orthorhombic Cu₄NiSb (Cmce)
functional: ML-r²SCAN, from the Fermi surface
mean plasma frequency: 5.17 eV

amorphous Sr73S27 oxynitride with 27% N
functional: ML-DFT (r2SCAN)
remark: a learned potential made the glass
formation energy: -2.35 eV/atom

Rb15Ti7InAg14TeSe29 (C2/c)
functional: ML-hybrid DFT (HSE06)
electronic permittivity: 4.97

non-crystalline Sn₀.₇₁Si₀.₂₂Ga₀.₀₇O₁.₉₇
functional: ML-r²SCAN with HSE06's shift
remark: a learned potential made the glass; this method failed a lab check
estimated Tauc gap: 2.75 eV